Estimates from a network trained on simulations for materials that may not exist (not first-principles results)

We ran ML-r2SCAN+rVV10 with HSE06 band edges on RuAl (110) on rock salt-type KBr (001) and found that its φBn is 2.1 eV.
We ran ML-r2SCAN+rVV10 with HSE06 band edges on Ag(111) on BeO(10−10) (wurtzite structure) and found that its φBn is 5.2 eV.
When Cu(001) on Zr-ended SrZrO3(101) (orthorhombic perovskite structure) is calculated with ML-r2SCAN+rVV10 with HSE06 band edges, the φBn is 1.9 eV.
We ran ML-r2SCAN+rVV10 with HSE06 band edges on CuPd (110) on lithium metasilicate-type Li2SiO3 (100) and found that its φBn is 3.7 eV.
We ran ML-r2SCAN+rVV10 with HSE06 band edges on Ir (001) on orthorhombic perovskite-type LaInO3 (010) and found that its φBn is 2.0 eV.
We ran ML-r2SCAN+rVV10 with HSE06 band edges on CuPd (110) on orthorhombic perovskite-type LaInO3 (100) and found that its φBn is 1.9 eV.
We ran ML-r2SCAN+rVV10 with HSE06 band edges on Rh (001) on fluorite-type CaF2 (111) and found that its φBn is 4.2 eV.
We ran ML-r2SCAN+rVV10 with HSE06 band edges on Ag(111) on GaN(10−10) (wurtzite structure) and found that its φBn is 1.4 eV.
We ran ML-r2SCAN+rVV10 with HSE06 band edges on Pt (001) on rhombohedral oxyfluoride-type YOF (0001) and found that its φBn is 4.3 eV.
When Ag(111) on BN(0001) (layered boron nitride structure) is calculated with ML-r2SCAN+rVV10 with HSE06 band edges, the φBn is 3.0 eV.
We ran ML-r2SCAN+rVV10 with HSE06 band edges on Mo (110) on lithium niobate-type LiTaO3 (11−20) and found that its φBn is 1.2 eV.
When Pt3Sn(111) on LaOBr(001) (matlockite structure) is calculated with ML-r2SCAN+rVV10 with HSE06 band edges, the φBn is 2.1 eV.
When CuPd (110) on rutile-type ZnF2 (110) is calculated with ML-r2SCAN+rVV10 with HSE06 band edges, the φBn is 1.7 eV.
We ran ML-r2SCAN+rVV10 with HSE06 band edges on NiAl (110) on In2O3 (01−12) (corundum type) and found that its φBn is -0.4 eV.
We ran ML-r2SCAN+rVV10 with HSE06 band edges on Pb(111) on SrSnO3(001) (orthorhombic perovskite structure) and found that its φBn is 0.2 eV.
When Ta (110) on orthorhombic perovskite-type LaInO3 (100) is calculated with ML-r2SCAN+rVV10 with HSE06 band edges, the φBn is 0.7 eV.